Estimated by a model fitted to DFT

formula	functional	remark	work of separation W_sep [J/m²]
film of bcc W (110) on CaMg2N2 (0001)	estimated r2SCAN+rVV10	this method failed a lab check: work of separation	1.31
film of SrF2 (110) on RbI (110)	estimated r2SCAN+rVV10	-	0.36
P63/mmc MoTe2(0001) on F-43m ZnTe(110)	estimated r2SCAN+rVV10	-	0.23
La(001) on ZnO(10−10) (wurtzite structure)	estimated r2SCAN+rVV10	this method failed a lab check: a work of adhesion's change between two substrates	1.86
film of TaSi2 (10-10) on NbGe2 (10-10)	estimated r2SCAN+rVV10	-	4
film of Ir2P (110) on Ag2ZnSnS4 (001)	estimated r2SCAN+rVV10	this method failed a lab check: work of separation	1.6
P63/mmc V2AlC(0001) on P6/mmm ScB2(0001)	estimated r2SCAN+rVV10	-	6.95
film of SiO2 (100) [I-42d] on LiNbO2 (0001)	estimated r2SCAN+rVV10	-	1.27
film of Au (110) on Nb3Si (110)	estimated r2SCAN+rVV10	-	3.84
film of Cr3Si (100) on Ti2AlC (0001)	estimated r2SCAN+rVV10	-	4.8
film of PrHg (100) on Ba2CaWO6 (001)	estimated r2SCAN+rVV10	this method failed a lab check: work of separation	1.91
Pm-3n Cr3Si(110) on P6/mmm NdGa2(10-12)	estimated r2SCAN+rVV10	-	3.68
P-3m1 CaZn2P2(10-11) on Fm-3m PbS(111)	estimated r2SCAN+rVV10	-	0.45
film of VTc (111) on β-W (111)	estimated r2SCAN+rVV10	-	7.03
P6/mmm SrAg5(0001) on I4/mcm TiSb2(110)	estimated r2SCAN+rVV10	-	1.92
film of Ba2ZrS4 (001) on YF3 (010)	estimated r2SCAN+rVV10	-	0.33
film of Ag (110) on tetragonal BaTiO3 (100)	estimated r2SCAN+rVV10	this method failed a lab check: work of separation	1.15
film of AgBr (100) on cubic CuI (100)	estimated r2SCAN+rVV10	-	0.58
film of YH2 (111) on cubic GeTe (111)	estimated r2SCAN+rVV10	this method failed a lab check: work of separation	0.99
I4/mmm NbPd3(101) on R-3m Ba2PCl(0001)	estimated r2SCAN+rVV10	this method failed a lab check: work of separation	0.98
film of Co2MnGe (110) on AgGaS2 (101)	estimated r2SCAN+rVV10	this method failed a lab check: work of separation	1.68
P63/mmc Ru(0001) on Pm-3m CsPbCl3(110)	estimated r2SCAN+rVV10	this method failed a lab check: work of separation	0.98
K (110) on B-terminated aluminium diboride-type VB2 (0001)	estimated r2SCAN+rVV10	this method has passed no lab check, and failed one on pairs that react	1.62
film of NbTe4 (100) on BP (110)	estimated r2SCAN+rVV10	this method failed a lab check: work of separation	0.4
film of MgI2 (0001) on SrCuAs (11-20)	estimated r2SCAN+rVV10	-	0.29
Na (110) on α-MoB-type MoB (110)	estimated r2SCAN+rVV10	this method has passed no lab check, and failed one on pairs that react	1.53
film of LaCuOS (101) on PbBr2 (001)	estimated r2SCAN+rVV10	-	0.62
film of TaRu (101) on PbTe (110)	estimated r2SCAN+rVV10	this method failed a lab check: work of separation	1.66
I-4 ZnIn2Te4(100) on F-43m GaSb(110)	estimated r2SCAN+rVV10	-	0.51
P4132 Ta3Al2C(100) on C2/c BiVO4(010)	estimated r2SCAN+rVV10	this method failed a lab check: work of separation	2.45
film of hexagonal Co (0001) on MoSi2 (101)	estimated r2SCAN+rVV10	-	4.28
film of NiSi (111) on Lu (10-10)	estimated r2SCAN+rVV10	-	4.06